## Se-As-Sn glass (24 at.% As and 23 at.% Sn, balance Se)
ML-r²SCAN+rVV10 results
remark: a learned potential made the glass
E: 20.9 GPa

## Ca8CuNi3N8 in I4/mmm
ML-HSE06 results
estimated E_g: 0.75 eV

## LuMgSb in P-62m
ML-r2SCAN results
K_0: 64 GPa

## ThHfTa2C4 in R3m
ML-r2SCAN results
formation energy per atom: -0.65 eV per atom

## CaZn3Si2 in P3
ML-r2SCAN results
room-temperature resistivity: 63 μΩ cm

## Te-As-Si glass (24 at.% As and 22 at.% Si, balance Te)
ML-r²SCAN+D3 results
remark: a learned potential made the glass
estimated E_gap (excl. tail states): 1.22 eV

## amorphous Si42Al31Sr22Ti5 oxynitride with 34% N
ML-r2SCAN results
remark: a learned potential made the glass
formation energy per atom: -2.43 eV per atom

## ML bismuth oxyiodide supported on niobium nitride (100)
ML-r²SCAN+rVV10 with HSE06 band edges results
remark: this method failed a lab check
electron Schottky barrier: -0.77 eV

## InNb2N4 in Cmcm
ML-r2SCAN results
estimated E_g: 0.00 eV

## Pm(0001)/rhodium(100) interface, fit 3
ML-r²SCAN+rVV10 results
remark: this method failed a lab check
ideal work of separation: 4.60 J/m²

## Ga3Co56Ge21 in C2/m, (310) face
ML-r2SCAN results
surface energy γ: 1.78 J/m²

## InAlN (In content 31.25%)–In0.0625Al0.1875Ga0.75N heterointerface grown on Al0.1875Ga0.8125N(10−10)
ML-HSE06 + spin-orbit coupling results
remark: this method failed a lab check
barrier height for electrons going from the first layer to the second layer: 0.24 eV

## Ge19.1Ta11.6Al1.6O63.6N4.1 glass
an ML model of a learned potential results
volumetric mass density: 4.74 g/cm3

## Mg4PoSe3 in P-3m1
ML-r2SCAN results
estimated E_g: 0.63 eV

## aluminum tantalum oxide glass (Al0.72Ta0.28O1.78)
ML-r²SCAN+rVV10 results
remark: a learned potential made the glass
formation energy per atom: -3.15 eV per atom

## B-Ta-O glass (cation ratio B:Ta = 89:11)
ML-r2SCAN results
remark: a learned potential made the glass
ε_s: 4.81